Compound & Method & Remark & Unrelaxed W$_{ad}$ [J/m^2] \\
\hline
Pt$_{3}$Si on top of amorphous SiO$_{2}$ & ML-r2SCAN & a learned potential made the glass & 0.35 \\
Cr$_{3}$Rh on top of amorphous Al$_{2}$O$_{3}$ & ML-r2SCAN & a learned potential made the glass & 2.14 \\
crystalline V$_{3}$ScN$_{4}$ on top of amorphous ZrO$_{2}$ & ML-r2SCAN & a learned potential made the glass & 1.93 \\
crystalline ZrAlY$_{2}$ on top of amorphous ZrO$_{2}$ & ML-r2SCAN & a learned potential made the glass & 4.33 \\
Zr$_{3}$Fe on top of amorphous Al$_{2}$O$_{3}$ & ML-r2SCAN & a learned potential made the glass & 3.37 \\
Ni$_{3}$Bi on top of amorphous Al$_{2}$O$_{3}$ & ML-r2SCAN & a learned potential made the glass & 0.21 \\
Mg3Mn on amorphous Al2O3 with 7 O/nm² between them & ML-r2SCAN & a learned potential made the glass & 2.58 \\
BaLa on top of amorphous Al$_{2}$O$_{3}$, with 4.5 interfacial O atoms per nm² & ML-r2SCAN & a learned potential made the glass & 2.61 \\
Re$_{3}$Bi on top of amorphous HfO$_{2}$ & ML-r2SCAN & a learned potential made the glass & 0.18 \\
Pt3Y on amorphous SiO2 & ML-r2SCAN & a learned potential made the glass & 1.16 \\
Ru$_{3}$Co on top of amorphous HfO$_{2}$ & ML-r2SCAN & a learned potential made the glass & 2.02 \\
AuOs on top of amorphous SiO$_{2}$ & ML-r2SCAN & a learned potential made the glass & 0.07 \\
crystalline MoZrN$_{2}$ on top of amorphous HfO$_{2}$ & ML-r2SCAN & a learned potential made the glass & 2.50 \\
Nb$_{3}$Ir on top of amorphous ZrO$_{2}$ & ML-r2SCAN & a learned potential made the glass & 3.34 \\
SbCr on amorphous HfO2 & ML-r2SCAN & a learned potential made the glass & 0.50 \\
crystalline HfTaN$_{2}$ on top of amorphous HfO$_{2}$, with 7 interfacial O atoms per nm² & ML-r2SCAN & a learned potential made the glass & 5.05 \\
largely disordered PbBi on top of amorphous Al$_{2}$O$_{3}$, with 4.5 interfacial O atoms per nm² & ML-r2SCAN & a learned potential made the glass & 2.25 \\
CaTa on amorphous ZrO2 & ML-r2SCAN & a learned potential made the glass & 3.24 \\
Ni$_{3}$Si on top of amorphous HfSiO$_{4}$, with 7 interfacial O atoms per nm² & ML-r2SCAN & a learned potential made the glass & 1.84 \\
Pb$_{3}$Tl on top of amorphous ZrO$_{2}$ & ML-r2SCAN & a learned potential made the glass & 0.26 \\
MnV on amorphous Al2O3 & ML-r2SCAN & a learned potential made the glass & 2.67 \\
largely disordered CdTc on top of amorphous Al$_{2}$O$_{3}$ & ML-r2SCAN & a learned potential made the glass & 1.02 \\
TiRh on top of amorphous ZrO$_{2}$, with 7 interfacial O atoms per nm² & ML-r2SCAN & a learned potential made the glass & 3.94 \\
V$_{3}$Pt on top of amorphous ZrO$_{2}$ & ML-r2SCAN & a learned potential made the glass & 3.38 \\
AuY on top of amorphous HfO$_{2}$ & ML-r2SCAN & a learned potential made the glass & 2.95 \\
PbTc on amorphous Al2O3 & ML-r2SCAN & a learned potential made the glass & 0.25 \\
CaZr on top of amorphous HfSiO$_{4}$ & ML-r2SCAN & a learned potential made the glass & 2.66 \\
largely disordered PbRh on amorphous SiO2 & ML-r2SCAN & a learned potential made the glass & 0.12 \\
crystalline Ca$_{3}$Ti on top of amorphous ZrO$_{2}$, with 2 interfacial O atoms per nm² & ML-r2SCAN & a learned potential made the glass & 4.05 \\
Co$_{3}$Ga on top of amorphous HfSiO$_{4}$ & ML-r2SCAN & a learned potential made the glass & 0.67 \\
crystalline RuWC$_{2}$ on top of amorphous HfO$_{2}$, with 2 interfacial O atoms per nm² & ML-r2SCAN & a learned potential made the glass & 2.56 \\
TaPt on amorphous ZrO2 & ML-r2SCAN & a learned potential made the glass & 3.27 \\